Within ML-DFT (r2SCAN), tetragonal LaAgOTe (space group P4/nmm, #129) is found to have an average electron effective mass of 0.63 mₑ.

Within ML-DFT (r2SCAN), orthorhombic Sr2BiAlSe5 (space group Cmc21, #36) is found to have an average electron effective mass of 0.47 mₑ.

Ca2YbNa3O6 (space group P4/mmm) was studied in ML-DFT (r2SCAN), where its average electron effective mass equals 27.0 mₑ.

Within ML-r2SCAN+rVV10, monoclinic PoSe2 (space group C2/m, #12) is found to have an average electron effective mass of 0.196 mₑ.

Within ML-DFT (r2SCAN), tetragonal TlSrGdGeO5 (space group P4mm, #99) is found to have an average electron effective mass of 0.47 mₑ.

monoclinic CsLiPuS3 (space group P21/m, #11) was studied in ML-r2SCAN+rVV10, where its average electron effective mass equals 12.9 mₑ.

Within ML-r2SCAN+rVV10, monoclinic Na3YBi2S6 (space group C2/m, #12) is found to have an average electron effective mass of 0.57 mₑ.

cubic GeBr4 (space group P-43m, #215) was studied in ML-r2SCAN+rVV10, where its average electron effective mass equals 0.62 mₑ.

Within ML-DFT (r2SCAN), Sr2YUPd2O10 (space group P63mc) is found to have an average electron effective mass of 6.7 mₑ.

monoclinic ScTa(PO4)2(SO4) (space group Cc, #9) was studied in ML-DFT (r2SCAN), where its average electron effective mass equals 4.4 mₑ.

triclinic BaCuAs2P11 (space group P1, #1) was studied in ML-r2SCAN+rVV10, where its average electron effective mass equals 0.66 mₑ.

tetragonal Sr2IBrF2 (space group P4mm, #99) was studied in ML-r2SCAN+rVV10, where its average electron effective mass equals 0.50 mₑ.

Within ML-r2SCAN+rVV10, monoclinic Cs4Mg2Ag3Se4Cl9 (space group C2, #5) is found to have an average electron effective mass of 1.48 mₑ.

Na3LiNp2S6 (space group C2/m) was studied in ML-DFT (r2SCAN), where its average electron effective mass equals 13.3 mₑ.

monoclinic GaLuBr6 (space group C2/m, #12) was studied in ML-r2SCAN+rVV10, where its average electron effective mass equals 0.64 mₑ.

orthorhombic Y2SnS5 (space group Pnma, #62) was studied in ML-DFT (r2SCAN), where its average electron effective mass equals 0.51 mₑ.

Within ML-DFT (r2SCAN), Cs4K2Ti3O12 (space group P1) is found to have an average electron effective mass of 6.4 mₑ.

Within ML-DFT (r2SCAN), tetragonal Ga2SiS (space group I-42d, #122) is found to have an average electron effective mass of 0.40 mₑ.

orthorhombic CsGdCoO3 (space group Cmcm, #63) was studied in ML-r2SCAN+U, where its average electron effective mass equals 2.11 mₑ.

cubic Th3SbAs3 (space group P213, #198) was studied in ML-r2SCAN+rVV10, where its average electron effective mass equals 0.53 mₑ.

monoclinic TaBr5 (space group C2/m, #12) was studied in ML-r2SCAN+rVV10, where its average electron effective mass equals 2.20 mₑ.

orthorhombic K2TlInF8 (space group Pmmm, #47) was studied in ML-DFT (r2SCAN), where its average electron effective mass equals 0.79 mₑ.

Rb8Zr3MoI20Cl4 (space group P21/m) was studied in ML-r2SCAN+U+rVV10, where its average electron effective mass equals 6.4 mₑ.

orthorhombic Zr2TiS6 (space group Pnna, #52) was studied in ML-r2SCAN+rVV10, where its average electron effective mass equals 1.17 mₑ.